Surrogate-model predictions

{"compound": "rutile TiO2", "space_group": "P42/mnm", "system": "Ga on Ti's site next to P on Ti's site", "method": "ML-HSE06", "remark": "shallow levels aren't counted", "transition level below conduction band (+2/0) [eV]": 3.05}
{"compound": "baddeleyite (zirconia)", "system": "Zn–N defect pair (Zn_Zr–N_O)", "method": "estimated HSE06", "remark": "shallow levels aren't counted", "transition level below conduction band (+5/+3) [eV]": 4.6}
{"compound": "monoclinic HfO2", "space_group": "P21/c", "system": "B on Hf's site next to Sc on Hf's site", "method": "ML-estimated HSE06", "remark": "shallow levels aren't counted", "transition level below conduction band (-2/-3) [eV]": 0.29}
{"compound": "Ge (germanium)", "system": "Li–Au defect pair (Li_i–Au_Ge)", "method": "estimated HSE06", "remark": "shallow levels aren't counted", "transition level below conduction band (0/-1) [eV]": 0.36}